All values below are estimates from a machine-learned model of what the named method would give, not calculations or measurements. Some random noise has been added.

System: ζ-Fe2N-type W2C(101) coated with Ag(111), with 3.5e14 S atoms per square centimetre at the boundary (remark: not checked against measurements); functional: ML-r2SCAN; relaxed separation work (lower of the values for leaving the impurity on the film or on the substrate): 0.84 J/m².
With the ML-r2SCAN+rVV10 functional, the relaxed separation work for a layer of Ag(111) on a substrate of Si-ended A15-type V3Si(111) with 5.3e14 F atoms per square centimetre sandwiched between them (remark: this method has passed no lab check, and failed one on pairs that react) works out to about 1.0 J/m².
Question: For the interface between Cu(111) and NiGe(111) (MnP structure) containing 12.3 atoms of C per square nanometre (remark: this method has passed no lab check, and failed one on pairs that react), what is the work of separation after relaxation in ML-r2SCAN+rVV10? Answer: about 1.45 J/m2.
Checked the ML-r2SCAN separation energy per unit area (after relaxation, impurity kept on the side that minimizes the energy) for the Cu(001)/wurtzite-type ZnO(10-10) interface after the addition of 8.0e14 Cl atoms per square centimetre (remark: not checked against measurements) and got 0.2 J/m².
In ML-r2SCAN+rVV10, the interfacial work of separation (both surfaces relaxed, impurity retained by the one that binds it more strongly) associated with NiAl(110) on ThO2(111) (fluorite structure) with O at a coverage of 1/3 ML where the two meet (remark: this method failed a lab check: a work of adhesion's change between two substrates) is about 1.40 J/m².
Using ML-r2SCAN+rVV10, we find that the relaxed separation energy per unit area for Ag(001) bonded to Fe2P-type Pd2Si(11-21) with 9.4e14 O atoms per square centimetre in between (remark: this method has passed no lab check, and failed one on pairs that react) is 1.81 J/m².
If you need the relaxed adhesion energy (work per area to split the interface, minimized over which surface keeps the impurity) for an overlayer of Nb(110) on SrO-ended SrTiO3(001) (cubic perovskite structure) with 8.6 S atoms per square nanometre at the buried interface (remark: not checked against measurements), ML-r2SCAN gives 0.2 J/m².
